Values estimated by a neural network for materials that may not exist (not first-principles results)

NaVSe(AsSe4) (P2/c, no. 13) was studied in ML-r2SCAN+U, where its estimated bandgap equals 0.56 eV. NaTi2W2N5 (R-3m) was studied in ML-DFT-r2SCAN, where its bulk resistivity at room temperature equals 73 micro-ohm cm. W2ZrC2 (P-62c, no. 190) was studied in ML-DFT-r2SCAN, where its bulk resistivity at room temperature equals 50 micro-ohm cm. Within ML-r2SCAN with HSE06 band edges, the TaSn2/GaP(110) interface (remark: this method failed a lab check) is found to have an Ec − EF at the interface of 1.31 eV. The (132) facet of Ca2In5AgRh4 (Cm, no. 8) was studied in ML-r2SCAN+rVV10, where its electron work function equals 3.98 eV. Within ML-DFT-r2SCAN, Ra3Sr3GeAsO2 (P-42m, no. 111) is found to have a compression modulus of 38.9 GPa. Within ML-DFT-r2SCAN, Ba3NiAs2O9 (C2) is found to have a compression modulus of 79 GPa. Within ML-DFT-r2SCAN, Sc6Co2Sb (Immm) is found to have a plasma energy ħω_p of 1.38 eV. Ba30Y3Se2 (P-42m) was studied in ML-DFT-r2SCAN, where its plasma energy ħω_p equals 0.97 eV. CuFeAuGa (F-43m, no. 216) was studied in ML-DFT-r2SCAN, where its G equals 25.5 GPa. Ba3Sc2Cr2Sb2O5 (I4/mmm, no. 139) was studied in ML-DFT-PBEsol, where its bulk resistivity at room temperature equals 83 micro-ohm cm. WCuRhIr (Pmmm, no. 47) was studied in ML-DFT-r2SCAN, where its plasma energy ħω_p equals 5.93 eV.